Estimates for ideal, clean interfaces

orthorhombic ruthenium diboride (100)/tin selenide (100) (Pnma) by estimated r²SCAN+rVV10 (remark: this method failed a lab check: work of separation) => interface separation energy 1.3 J m-2
Cmcm SrSn(001) on P63/mmc TaS2(0001) by estimated r²SCAN+rVV10 => interface separation energy 1.2 J m-2
palladium(001) on top of diniobium carbide (011̄2) by estimated r²SCAN+rVV10 (remark: this method has passed no lab check, and failed one on pairs that react) => work of interfacial separation per unit area 4.2 J m-2
Fm-3m Cu(100) on Im-3m Li(111) by estimated r²SCAN+rVV10 => interface separation energy 2 J m-2
L12 TmIn₃(100)/post-perovskite CaPtO₃(001) by estimated r²SCAN+rVV10 (remark: this method failed a lab check: work of separation) => interface separation energy 3.1 J m-2
cubic TiIr₃(110)/tetragonal Nb₃B₂(110) by estimated r²SCAN+rVV10 => interface separation energy 5.4 J m-2
orthorhombic disilicon dinitride oxide (100)/orthorhombic bismuth vanadate (010) by estimated r²SCAN+rVV10 => interface separation energy 2.8 J m-2
orthorhombic copper cadmium germanium sulfide (010)/α-Li₃N(112̄0) by estimated r²SCAN+rVV10 => interface separation energy 1.6 J m-2
cubic scandium dodecaboride (110)/CsCl-type TiTc(110) by estimated r²SCAN+rVV10 => interface separation energy 5.4 J m-2
sillenite-type bismuth silicon oxide (110)/orthorhombic ScAlN₂(110) [wurtzite (10-10)] by estimated r²SCAN+rVV10 => interface separation energy 2.2 J m-2
cubic Pd₃Sn(100)/orthorhombic gadolinium scandate (001) by estimated r²SCAN+rVV10 (remark: this method failed a lab check: work of separation) => interface separation energy 1.8 J m-2
lead(001) on top of tantalum hemicarbide (0001) by estimated r²SCAN+rVV10 (remark: this method has passed no lab check, and failed one on pairs that react) => work of interfacial separation per unit area 2.6 J m-2
antifluorite diiridium phosphide (100)/cubic perovskite rubidium germanium iodide (100) by estimated r²SCAN+rVV10 (remark: this method failed a lab check: work of separation) => interface separation energy 1.5 J m-2
B2 SmRh(100)/cubic perovskite rubidium calcium fluoride (100) by estimated r²SCAN+rVV10 (remark: this method failed a lab check: work of separation) => interface separation energy 1.1 J m-2
γ-Ni(111)/monoclinic Cu₂SiSe₃(010) by estimated r²SCAN+rVV10 (remark: this method failed a lab check: work of separation) => interface separation energy 2.2 J m-2
Fd-3m Bi2Ir2O7(100) on Fm-3m Co(100) by estimated r²SCAN+rVV10 => interface separation energy 1.9 J m-2